All results below come from a machine-learned surrogate that estimates what the named method would give; none is a calculation or measurement. Some random noise has been added.

We report the ML-estimated HSE06 pair binding energy (neutral charge states, negative if unbound) for the Cd-on-Ge substitution and In substituting for Si side by side in SiGe, ordered as zinc blende (the real alloy is random) as about 0.87 eV.
Turning to a vacancy with one Al on neighbouring lattice sites in Ge (Fd-3m) after capturing a single N interstitial (remark: all defects neutral), the ML-estimated HSE06 stepwise interstitial binding energy amounts to about 3.66 eV.
For reference, the ML-estimated HSE06 binding energy of the added interstitial for the Nb interstitial added to the P2V cluster in Ge (Fd-3m) (remark: all defects neutral) is 3.3 eV.
The ML-estimated HSE06 functional places the neutral-pair binding energy for a complex of a single Sr atom replacing Ge and one Ru atom in place of a host Ge atom at nearest-neighbour separation in SiGe, ordered as zinc blende (the real alloy is random) at 1.4 eV.
Modelling F at a site normally held by Si and one Pd atom in place of a host Ge atom on neighbouring sites in SiGe, ordered as zinc blende (the real alloy is random) with ML-estimated HSE06, one finds that the pair stabilization energy (energy saved by combining two neutral defects into a neutral complex) is 1.88 eV.
With exchange and correlation described by ML-estimated HSE06, the pairing energy (isolated neutral defects minus neutral pair, positive if bound) for SiGe with Ni substituting for Si sitting right next to interstitial S is about 1.43 eV.
With the ML-estimated HSE06 functional, the binding energy (drop in energy from two distant neutral defects to one neutral pair) for the first-neighbour pair formed by a single P atom replacing Ge and a single Cd atom replacing Ge in SiGe (F-43m) works out to about 1.6 eV.
In this work, the pair binding energy (neutral charge states, negative if unbound) for the Sn_Si substitutional defect immediately neighbouring the Sr-on-Si substitution in silicon at the ML-estimated HSE06 level is about 0.21 eV.
The table lists the ML-estimated HSE06 pairwise binding energy for an interstitial Ru atom immediately neighbouring Ba substituting for Si in SiGe (F-43m) (remark: all defects neutral) as 2.3 eV.
The ML-estimated HSE06 value of the defect-pair binding energy (all species neutral, positive for attraction) for one Li atom in an interstitial position directly beside the Ag_Si substitutional defect in SiGe is 1.5 eV.
Next is the complex formed when a single F interstitial joins a vacancy whose nearest neighbours include four S in germanium (remark: all defects neutral), where ML-estimated HSE06 puts the interstitial-to-cluster binding energy at about 1.51 eV.
Using ML-estimated HSE06, we find that the neutral-pair binding energy for substitutional Al on the Si site adjacent to substitutional Ca on the Ge site in SiGe, ordered as zinc blende (the real alloy is random) is 0.9 eV.
Modelling the nearest-neighbour pair of the Co_i defect and substitutional W in Si (Fd-3m) with ML-estimated HSE06, one finds that the neutral-pair binding energy (positive when the pair is more stable than its separate neutral parts) is 1.65 eV.
In the case of Co at an interstitial site added to the Ga2V cluster in germanium, the neutral-interstitial binding energy from ML-estimated HSE06 is about 3.3 eV.
The ML-estimated HSE06 trap binding energy (last interstitial only, all species neutral, positive if trapped) for a complex of one vacancy and one In on adjoining lattice sites in Si after capturing one S atom in an interstitial position is about 4.8 eV.
